compound & symmetry & system & method & ionization energy [eV] \\
\hline
rhombohedral CeTlTe2(0001) surface & No. 166 & from the bulk band edges & ML-r²SCAN+rVV10 & 3.52 \\